Estimates, from a fitted model

Columns: ML-estimated band gap energy [eV]; ML-estimated atomic volume [Å³]; ML-estimated formation enthalpy [eV/atom]; ML-estimated Debye temperature Θ_D [K]; ML-estimated modulus of elasticity [GPa]
RbGe₄BiSe₁₀: 1.6 28.5 -0.45 165 29.8
CrSiSbO₅: 2.7 12.13 -2.33 496 147
Cd₄GeS₁.₅O₄.₅Co₀.₀₀₅: 2.5 16.43 -1.34 270 74
BiI₀.₂₂Br₀.₇₈: 0.23 35.1 -0.46 107 19.8
CsAg₇O₄: 1.5 18.88 -0.33 150 31.3
Ti₄CdNi₃O₁₂ (Im3̄): 2.4 10.18 -2.47 572 231
Rb₀.₉₈Cs₀.₀₂HS: 4.4 25.2 -0.90 175 18.2
K0.95Rb0.05MgPH2O5: 7.0 11.04 -2.31 481 77
Cs₀.₇₇₆K₀.₀₂₄Fe₁.₆Se₂: 0.71 27.3 -0.77 164 27.3
Ba₂InSbO₆: 3.1 14.06 -2.51 477 221
ErBiS₂O₉: 4.2 13.20 -2.03 343 87
Al0.47In0.53P: 2.3 22.8 -0.52 377 102
Zn₂CdSe₃ (P3̄m1): 2.2 24.3 -0.81 228 61
K2VAgO4: 2.8 17.16 -1.95 250 33.9
TbAl₂BiO₆: 3.7 11.06 -2.96 492 234
MgTlIn₃S₆: 2.4 23.0 -0.88 228 57
Na2CdS2O6: 5.0 13.75 -1.70 334 50
Cd4BeSe4.5S0.5 (I-4): 2.1 24.9 -0.73 211 54
Cd₀.₉₇Co₀.₀₃As₂: 1.0 24.9 -0.08 213 56
ZnAgPS3.98Se0.02: 2.8 20.8 -0.51 270 54
Rb₀.₉₄Cs₀.₀₆GaS₂: 3.7 27.1 -1.27 213 34.3
La₀.₂Pr₀.₈AsO₄: 5.1 13.35 -2.67 424 136
Ag0.11Pb0.89Se: 0.39 27.9 -0.47 158 52
Mn₂CO₄: 4.9 10.99 -1.90 465 99